Predictions of a model fitted to DFT for known or invented materials

| compound | symmetry | case | theory | remark | result |
|---|---|---|---|---|---|
| monolayer ZrS3 on ZrTe2 | - | - | ML-r2SCAN+rVV10 with HSE06 band edges | this method failed a lab check | electron barrier 0.36 eV |
| Cs2TlInSb2 | C2/c | - | ML-GW (G₀W₀@r2SCAN) | - | predicted band gap 0.99 eV |
| amorphous Si53Al27Y12Sr8 oxynitride with 36% N | - | - | ML-DFT-r2SCAN | a learned potential made the glass | predicted gap with tail states 3.46 eV |
| TaS2 contact to 1L-h-BN | - | - | ML-r2SCAN+rVV10 | - | unrelaxed work of separation 0.28 J/m² |
| ZrNi3 on GaN(0001) | - | - | ML-r2SCAN with HSE06 band edges | this method failed a lab check | electron barrier 1.19 eV |
| Ga4Sc2O9 | C2/m | - | ML-DFT-r2SCAN | - | electronic permittivity by r2SCAN 3.81 |
| Y2(PO4)(OH) | P1 | 300 K | ML-DFT-r2SCAN | - | isotopically pure lattice thermal conductivity 4.0 W/(m K) |
| GaSb/GaAs1−xSbx (x = 0.625) heterojunction on a (001) InAs substrate | - | - | ML-HSE06 + SOC | this method failed a lab check | hole barrier from the first layer into the second 0.08 eV |
| tetragonal AgGaS2(101)/trigonal BaMg2Sb2(0001) heterojunction | - | - | ML-r2SCAN+rVV10 with HSE06 band edges | - | valence offset (film less substrate) -1.09 eV |
| AuZrS2 | R-3m | - | ML-r2SCAN+rVV10 | - | plasma frequency 3.86 eV |
| NaIn2NbO8 | Cmmm | - | ML-DFT-r2SCAN | without LO-TO splitting | top optical phonon 953 cm-1 |
| Cu2CdGeSe4 | I-4 | (110) slab | ML-r2SCAN+rVV10 | - | ionization energy 5.34 eV |